A fitted model's guesses (not calculations)

[ML-r²SCAN+rVV10 on a learned potential's paths] C2KO6Rb3 in C2/c, interstitial Rb diffusion, ion charge: 2, path: the easiest: migration energy barrier = 0.19 eV
[ML-HSE06] In2S4Te in I4/m: high-frequency relative permittivity = 6.92
[ML-r2SCAN] AuC48Mg31(010) in Cm, from the bulk band edges: ionization energy = 3.82 eV
[ML-r2SCAN] ZrN on Si(111), with segregated Al: specific interfacial energy = 1.28 J/m^2
[ML-PBEsol] Mg2RhGeSi in C2/m: bulk modulus B_0 = 95 GPa
[ML-r²SCAN+rVV10] Dy4K2S11Ti2 in P4/ncc: ΔE_f = -2.01 eV per atom
[ML-r²SCAN+rVV10] Td-MoTe2 contact to single-layer Sb2Te3: work of adhesion W_adh for rigid separation = 0.27 J/m^2
[ML-HSE06] F6GaLiRb2 in R-3m: high-frequency relative permittivity = 2.09
[ML-HSE06 + SOC] Ge/CdS heterostructure grown on GaAs(110) (remark: this method failed a lab check): barrier height for holes going from Ge to CdS = 1.84 eV
[ML-r²SCAN+rVV10 with HSE06 band edges] Cu (111) contact to single-layer ZrNCl (remark: this method failed a lab check): n-SBH = 0.20 eV
[ML-r2SCAN] Li-doped Ti at 500 K: free energy change per solute atom on segregation from the bulk to grain boundaries = -0.16 eV
[ML-r2SCAN] AgRu23O47 in Pm: shear modulus = 83 GPa
[ML-r2SCAN] O2Si(100) in I-4: surface energy = 1.73 J/m^2
[an ML model of the study of adsorption in HSE06+D4 (starting from r²SCAN's structures)] CaGa2P2(11-20) in R-3m: E_ads(O) from HSE06+D4 = -0.46 eV
[ML-r²SCAN+rVV10 with HSE06 band edges] TaSb2 (10-1)/SnS2 (0001) interface (remark: this method failed a lab check): n-SBH = 0.33 eV
[ML-r2SCAN] scandium silicon oxide glass (Si/(Sc+Si) = 0.25) (remark: a learned potential made the glass): predicted electronic gap counting tail states = 4.19 eV
[ML-r²SCAN+rVV10] InZrON glass (20.4 at.% In, 18.8 at.% Zr, 45.5 at.% O and 15.2 at.% N) (remark: a learned potential made the glass): ΔE_form = -2.30 eV per atom
[ML-r2SCAN] Ga2Mn5Si in Cmcm: ΔE_f = -0.22 eV per atom
[ML-HSE06 + SOC] In0.125Al0.3125Ga0.5625P/InGaP (In content 81.25%) heterostructure grown on GaAs0.75P0.25(001) (remark: this method failed a lab check): barrier height for holes going from In0.125Al0.3125Ga0.5625P to In0.8125Ga0.1875P = -0.25 eV
[ML-r2SCAN] Ba3HfO10VW(110) in P4_2/mnm: ionization energy = 3.49 eV
[ML-r2SCAN] Co2CuGe2(010) in Pm: surface energy = 1.54 J/m^2
[ML-r2SCAN] Cd2O7Sb2(10-1) in P2_1: ionization energy = 6.83 eV
[ML-r²SCAN+rVV10] AlAu2GaSe6 in Cmc2_1: average LTC at room temperature excluding isotope scattering, from r2SCAN Boltzmann transport calculations = 2.68 W m⁻¹ K⁻¹
[ML-r²SCAN+rVV10] S3Sn2Y(0001) in P-3m1: work function φ = 4.48 eV